These calculated values have been blurred a little, so none is exact.

Note on the C-vacancy pair (C_N–V_Al) in 2H-AlN (remark: C_N–v_Al can rearrange into a lower defect; v_Al can rearrange into a lower defect): complex binding energy (Fermi energy at mid-gap, positive means attraction) with approximate DFT-HSE06 is about 0.72 eV.
As for the Ge-O pair (Ge_Zr–O_i) in m-ZrO2, the (0/−2) thermodynamic transition level below the conduction band edge with approximate DFT-HSE06 comes out at about 2.76 eV.
Approximate DFT-HSE06 | the Si/Si0.75Ge0.25(001) heterojunction with Na incorporated interstitially at the interface (2D concentration of 1.66×10¹⁴ atoms per cm²) (remark: the alloy is an ordered stand-in) | interstitial energy in the Si0.75Ge0.25 interior with respect to the main interface site | about 0.00 eV
Within the approximate DFT-r2SCAN approximation, the energy change on moving the impurity from the main interface site to the Si site in the first atomic layer of Si0.5Ge0.5 for substitutional Mg on Ge or Si sites at the Si0.5Ge0.5/Si(001) interface (2D concentration of 1.69×10¹⁴ atoms per cm²) (remark: the alloy is an ordered stand-in) takes the value about 0.22 eV.
The CBM of MoSe2 relative to SnS2 obtained with approximate r2SCAN+rVV10 with HSE06 band edges for MoSe2/SnS2 bilayer is about 0.90 eV.
Based on approximate DFT-HSE06, the (0/−1) thermodynamic transition level below the conduction band edge for the Lu-Sr pair (Lu_Hf–Sr_Hf) in baddeleyite-type HfO2 (remark: the host may rearrange around Lu_Hf–Sr_Hf(0); the host may rearrange around Lu_Hf–Sr_Hf(-1)) is estimated at 5.25 eV.
Going by approximate r2SCAN+rVV10 with HSE06 band edges, the φ_Bn for a film of Pm-3m ScPd3(100) on Pa-3 RuS2(100) (remark: this method failed a lab check: a barrier's change between two metals on one substrate) should be about -0.04 eV.
Turning to the Pt3Si/CdSe(0001) interface (remark: this method failed its lab check), the approximate r2SCAN with HSE06 band edges φ_Bn amounts to 0.28 eV.
Turning to a film of I-4 Ti3Ge(101) on R-3c InF3(01-12) (remark: this method failed a lab check: a barrier's change between two metals on one substrate), the approximate r2SCAN+rVV10 with HSE06 band edges φ_Bp amounts to 6.45 eV.
